{"compound": "amorphous Si11Se60Te29", "method": "ML-r2SCAN+rVV10", "remark": "a learned potential made the glass", "Young's modulus [GPa]": 14.5}
{"compound": "Ni host with F solute at T = 500 K", "method": "ML-r2SCAN meta-GGA", "free energy of segregation to grain boundaries [eV]": -1.47}
{"compound": "Al (111) bonded to LaInO3 (010)", "method": "ML-r2SCAN+rVV10 with HSE06 band edges", "electron barrier [eV]": 1.11}
{"compound": "Ag", "space_group": "Fm-3m", "system": "dilute Ge solute", "method": "ML-r2SCAN meta-GGA", "heat of solution from its element [eV]": 0.46}
{"compound": "two-layer SrHI", "method": "ML-r2SCAN+rVV10", "remark": "this method failed a lab check", "work of separation [J/m²]": 0.251}
{"compound": "rhombohedral ZrSc2Ti2Sb2O14", "space_group": "#146", "system": "nitrogen-for-oxygen substitution (N_O)", "method": "ML-DD-RSH-CAM", "remark": "further charges may be stable", "transition level above valence band (+1/0) [eV]": 2.20}
{"compound": "monoclinic La3NbZn2CuSe3", "space_group": "#8", "system": "(011) slab", "method": "ML-r2SCAN meta-GGA", "surface energy [J/m²]": 0.79}
{"compound": "cubic hafnium oxysulfide (HfOS)", "space_group": "#198", "system": "niobium-for-hafnium substitution (Nb_Hf)", "method": "ML-DD-RSH-CAM", "remark": "further charges may be stable", "transition level above valence band (0/-1) [eV]": 2.67}